Surrogate-model predictions

According to ML-estimated r2SCAN+rVV10, cubic BaO(100) covered by tetragonal Ta2B(001) (remark: this method failed a lab check: work of separation) has a work of separation of 1.39 J/m².

According to ML-estimated r2SCAN+rVV10, rhombohedral Sb2TeSe2(0001) covered by cubic Co2MnGa(111) (remark: this method failed a lab check: work of separation) has a work of separation of 1.79 J/m².

According to ML-estimated r2SCAN+rVV10, tetragonal TaP(103) covered by cubic PtSn2(111) has a work of separation of 1.17 J/m².

At the ML-estimated r2SCAN+rVV10 level, rhombohedral MoS2(0001) covered by B2 ErMg(100) (remark: this method failed a lab check: work of separation) shows a work of separation of 2.03 J/m².

At the ML-estimated r2SCAN+rVV10 level, tetragonal LiOH(001) covered by monoclinic Nb2Se(100) (remark: this method failed a lab check: work of separation) shows a work of separation of 0.44 J/m².

According to ML-estimated r2SCAN+rVV10, the Cr(110)/ZnTiO3(10−14) interface (remark: this method failed a lab check: a work of adhesion's change between two substrates) has a work of separation of 2.25 J/m².

At the ML-estimated r2SCAN+rVV10 level, cubic RbCl(100) covered by tetragonal SnO2(100) shows a work of separation of 0.42 J/m².

At the ML-estimated r2SCAN+rVV10 level, P-6m2 ZrTe(10-10) on Pnma YScO3(001) (remark: this method failed a lab check: work of separation) shows a work of separation of 0.51 J/m².

According to ML-estimated r2SCAN+rVV10, hexagonal Ti(10-11) covered by hexagonal FeSn(20-21) has a work of separation of 3.48 J/m².

At the ML-estimated r2SCAN+rVV10 level, Pm-3n V3Sn(100) on Pnma TiB(001) shows a work of separation of 4.62 J/m².

At the ML-estimated r2SCAN+rVV10 level, the Hf(0001)/BeAl2O4(101) interface (remark: this method failed a lab check: a work of adhesion's change between two substrates) shows a work of separation of 2.28 J/m².

According to ML-estimated r2SCAN+rVV10, cubic CdSe(110) covered by monoclinic BaBiO3(10-1) has a work of separation of 0.88 J/m².

At the ML-estimated r2SCAN+rVV10 level, tetragonal BaSe3(101) covered by monoclinic Ba2Bi2O5(10-1) shows a work of separation of 0.57 J/m².

At the ML-estimated r2SCAN+rVV10 level, CrB-type TaB(001) covered by rhombohedral Sb(01-15) shows a work of separation of 2.23 J/m².

At the ML-estimated r2SCAN+rVV10 level, hexagonal AlN(10-10) covered by cubic Na2S(111) shows a work of separation of 0.87 J/m².

According to ML-estimated r2SCAN+rVV10, rhombohedral Ti8C5(01-12) covered by rutile IrO2(110) has a work of separation of 5.16 J/m².

At the ML-estimated r2SCAN+rVV10 level, Pm-3m NiAl(110) on Pnma HfSi(001) shows a work of separation of 2.69 J/m².

At the ML-estimated r2SCAN+rVV10 level, hexagonal TaB2(10-11) covered by orthorhombic CoGe2(110) shows a work of separation of 2.77 J/m².

According to ML-estimated r2SCAN+rVV10, WC-type ZrTe(10-10) covered by tetragonal Ta2Si(101) has a work of separation of 1.51 J/m².

At the ML-estimated r2SCAN+rVV10 level, cubic AlAs(110) covered by rhombohedral BaTiO3(11-20) shows a work of separation of 1.65 J/m².

At the ML-estimated r2SCAN+rVV10 level, cubic V3Sb(100) covered by fcc Al(111) shows a work of separation of 3.14 J/m².

According to ML-estimated r2SCAN+rVV10, Cmcm FeAl6(001) on P63/mmc Ta4AlC3(0001) has a work of separation of 4.02 J/m².

At the ML-estimated r2SCAN+rVV10 level, C2/c Cu6Sn5(100) on Fm-3m Li2S(110) (remark: this method failed a lab check: work of separation) shows a work of separation of 0.62 J/m².

At the ML-estimated r2SCAN+rVV10 level, cubic CrN(100) covered by pyrite-type RuSe2(100) shows a work of separation of 0.97 J/m².